Values estimated by a neural network for materials that may not exist (not simulated directly):

ML-r²SCAN+rVV10 run on Pm-3m PrHg(100) on P42/mnm RuO2(110) (remark: this method failed a lab check) finished: ideal work of separation = 4.9 J/m^2
ML-r²SCAN with HSE06 band edges run on AlGaAs2(110) contacted by HfNi2Si2 (remark: this method failed a lab check) finished: n-type Schottky barrier = 0.9 eV